Estimated by a model fitted to DFT

formula	functional	remark	W<sub>sep</sub> [J/m²]
P6/mmm TaB2(0001) on Im-3m Na(111)	ML-estimated r²SCAN+rVV10	-	1.54
Pnnm CuSe2(001) on P42/nmc ZrO2(100)	ML-estimated r²SCAN+rVV10	this method failed a lab check: work of separation	0.48
MgSiAs<sub>2</sub>(100) grown on ilmenite-type CaSnO<sub>3</sub>(01-12)	ML-estimated r²SCAN+rVV10	-	1.69
NbTe<sub>4</sub>(111) grown on SrSi<sub>6</sub>N<sub>8</sub>(010)	ML-estimated r²SCAN+rVV10	this method failed a lab check: work of separation	0.91
Ta<sub>2</sub>C(0001) grown on CdTe(111)B	ML-estimated r²SCAN+rVV10	this method failed a lab check: work of separation	2.54
Ti<sub>2</sub>InN(0001) grown on NbBO<sub>4</sub>(110)	ML-estimated r²SCAN+rVV10	this method failed a lab check: work of separation	3.92
Tc(10-10) grown on Cr<sub>3</sub>Si(111)	ML-estimated r²SCAN+rVV10	-	5.41
Th(111) grown on MgO(100)	ML-estimated r²SCAN+rVV10	this method failed a lab check: work of separation	0.84